Rough figures, taken from calculations and perturbed at random

[approximate r2SCAN] 4H-SiC, Li on interstitial sites with charge +1: hopping barrier for long-range diffusion (within the (0 0 1) plane) = 2.11 eV